According to ML-HSE06 hybrid DFT, phosphorus on the sulfur site in rhombohedral ZnGaPS (R3m) (remark: further charges may be stable) has a (0/1-) acceptor level below the conduction band of 2.60 eV.
According to ML-r²SCAN and PBEsol+U, tetragonal Mn4O5 (P4_2/nmc) has a reflectance R (hν < Eg) of 0.175.
According to ML-r2SCAN meta-GGA, monoclinic MnCo8Cr2 (C2/m) has a magnetic moment of 1.332 Bohr magnetons per atom.
At the ML-r²SCAN + SOC level, triclinic Sr2SiGeP4 (P-1) shows a r2SCAN+SOC band gap of 1.16 eV.
At the ML-r²SCAN+rVV10 shifted to the HSE06 gap level, monoclinic RbInP2Se7 (C2) shows a Vd of 7.8.
According to ML-r2SCAN meta-GGA, rhombohedral HfNi4Al3 (R-3m) has a mean acoustic wave velocity of 3.12 km/s.
At the ML-r²SCAN shifted to the HSE06 gap level, CaZnAsO (P-3m1) shows a birefringence Δn at long wavelengths of 0.272.
At the ML-r²SCAN+rVV10 level, monoclinic PbF4 (lead tetrafluoride) (P2_1/c) shows a bandgap pressure coefficient αP of -1 meV/GPa.
According to ML-r2SCAN meta-GGA, monoclinic NdCuAl3 (Cm) has a density of states at the Fermi level of 0.271 per eV per atom.
At the ML-r2SCAN meta-GGA level, triclinic K2Al2O(AsO4)2 (P-1) shows a bandgap (r2SCAN, SOC not included) of 4.67 eV.
At the ML-r2SCAN meta-GGA level, monoclinic LaPt2 (C2/m) shows an unscreened free-carrier plasma energy ħω_p of 3.13 eV.
According to ML-r²SCAN+rVV10 shifted to the HSE06 gap, rhombohedral BaGe2Te3 (R-3c) has an α_dir(589 nm) of 25.2 per μm.